Q: What does ML-r²SCAN+rVV10 give for melt-quenched amorphous Zn–Ga–Sn–Al–O (16.8 at.% Zn, 12.6 at.% Ga, 6.3 at.% Sn, 6.3 at.% Al and 57.9 at.% O) (remark: a learned potential made the glass)?
A: The formation energy is -2.00 eV/atom.

Task: estimate the ML-r²SCAN+rVV10 result for melt-quenched amorphous Ti–Hf–O (22 at.% Ti, 11.3 at.% Hf and 66.7 at.% O) (remark: a learned potential made the glass).
Answer: formation energy -3.45 eV/atom